Within ML-r2SCAN+rVV10 with HSE06 band edges, Sb(0001) on AlPO4(10−12) (berlinite structure) is found to have a φBn of 2.64 eV.
Within ML-r2SCAN+rVV10 with HSE06 band edges, Bi(0001) on Sn-ended SrSnO3(010) (orthorhombic perovskite structure) is found to have a φBn of 1.00 eV.
Tl(0001) on KCl(001) (rock salt structure) was studied in ML-r2SCAN+rVV10 with HSE06 band edges, where its φBn equals 2.54 eV.
Within ML-r2SCAN+rVV10 with HSE06 band edges, Ta(110) on a quartz-type GeO2(0001) substrate is found to have a φBn of 0.73 eV.
Os(0001) on a LaPO4(010) substrate was studied in ML-r2SCAN+rVV10 with HSE06 band edges, where its φBn equals 3.80 eV.
Within ML-r2SCAN+rVV10 with HSE06 band edges, Tl(0001) on a BaO(001) substrate is found to have a φBn of 1.44 eV.
Y(0001) on TiO2-ended BaTiO3(001) (cubic perovskite structure) was studied in ML-r2SCAN+rVV10 with HSE06 band edges, where its φBn equals -0.12 eV.
Tl(0001) on YOF(0001) (rhombohedral oxyfluoride structure) was studied in ML-r2SCAN+rVV10 with HSE06 band edges, where its φBn equals 2.44 eV.
Within ML-r2SCAN+rVV10 with HSE06 band edges, RuAl(110) on a CaWO4(112) substrate is found to have a φBn of 1.36 eV.
Within ML-r2SCAN+rVV10 with HSE06 band edges, Cd(0001) on a tetragonal zirconia-type ZrO2(001) substrate is found to have a φBn of 0.79 eV.
Cd(0001) on LaAlO3(10−14) (rhombohedral perovskite structure) was studied in ML-r2SCAN+rVV10 with HSE06 band edges, where its φBn equals 1.25 eV.
Within ML-r2SCAN+rVV10 with HSE06 band edges, Co(0001) on Li2O(111) (antifluorite structure) is found to have a φBn of 5.21 eV.
CuPd(110) on a baddeleyite-type HfO2(111) substrate was studied in ML-r2SCAN+rVV10 with HSE06 band edges, where its φBn equals 2.16 eV.
Within ML-r2SCAN+rVV10 with HSE06 band edges, Pd(111) on LiGaO2(100) (β-NaFeO2 structure) is found to have a φBn of 2.28 eV.
AgMg(110) on AlF3(01−12) (rhombohedral trifluoride structure) was studied in ML-r2SCAN+rVV10 with HSE06 band edges, where its φBn equals 2.01 eV.
Pb(111) on a LaScO3(100) substrate was studied in ML-r2SCAN+rVV10 with HSE06 band edges, where its φBn equals 2.36 eV.